Surrogate-model predictions for real and hypothetical materials (not calculations)

amorphous ZrO2 with a Pd3Ba metal gate
functional: ML-DFT (r2SCAN)
remark: a learned potential made the glass; this method failed a lab check
effective work function: 3.91 eV

amorphous SiO2 with a Nb3Y metal gate
functional: ML-DFT (r2SCAN)
remark: a learned potential made the glass; this method failed a lab check
effective work function: 3.32 eV